Crystal & Theory & Remark & W$_{sep}$ [J/m^2] \\
\hline
P$\bar{3}$1m BaSb$_2$O$_6$(11$\bar{2}$0)/P4/nmm LaCuOS(001) & ML-r2SCAN+rVV10 & this method failed a lab check & 1.28 \\
P63/mmc Ti2AlN(0001) on R-3m CuRhO2(10-14), fit 2 & ML-r2SCAN+rVV10 & this method failed a lab check & 5.62 \\